ML estimates for real and hypothetical materials (not first-principles results):

amorphous As19Ge12Sb30Se39 by ML-r²SCAN+rVV10 (remark: a learned potential made the glass) => ρ 5.1 g/cc
monolayer PtTe2 on In(101) by ML-r²SCAN+rVV10 => unrelaxed interfacial cleavage energy 0.6 J/m²
amorphous (SiO₂)₀.₈₆₄(Al₂O₃)₀.₀₉₇(P₂O₅)₀.₀₄ by ML-r²SCAN with HSE06's shift (remark: a learned potential made the glass; this method failed a lab check) => predicted Eg (Tauc) 7.2 eV
Pb₃As₂P [C2/m, monoclinic] by ML-r²SCAN+rVV10, quasi-harmonic to first order => r²SCAN orientation-averaged coefficient of linear thermal expansion at 300 K 12 ppm/°C